Machine-learning estimates for possibly hypothetical materials (not simulated directly).

We ran ML-G0W0 with spin-orbit coupling on Al₇BSe₂₀ (space group Fdd2, no. 43) and found that its predicted band gap is 2.74 eV.